Estimates, from a fitted model

compound | ML-estimated atomic volume Ω [Å³ per atom]
NbNa7As4 | 25
CoCd(OSiN)4 | 11.8
Fd-3m W2Tb2O7 | 12.4
P6/mmm FAu2 | 16.3
ZnKPH2O5 | 11.7
HgMgGe2As4 | 25
AuAl2Ce | 21
Cmcm AlZr3C | 17.9
K2Al3AgS6 | 25
C2/c Ge6H12C4O13F2 | 11.1
Ba2ClCsO4Sn | 22
Nd3Si2S8Br0.2F0.8 | 22
P212121 Mn2K2Se3O12 | 14.9
Pb2MgSeO6 | 14.1
Fe3RbP3H4O12F2 | 11.5
CsH6ClO5 | 12.6